Surrogate-model predictions

{"formula": "silicon carbide (SiC)", "sg": "P6₃mc, hexagonal", "case": "silicon-vacancy-assisted migration of silicon-site nitrogen, 4H, q=0", "xc": "surrogate DFT (r2SCAN)", "migration barrier [eV]": 6.52}
{"formula": "hafnium dioxide (HfO₂)", "sg": "Pca2₁, orthorhombic", "case": "fluorine–magnesium defect pair (Fᵢ–Mg_Hf)", "xc": "estimated hybrid DFT (HSE06)", "remark": "shallow levels aren't counted", "transition level ε(1-/3-) measured from the VBM [eV]": 1.87}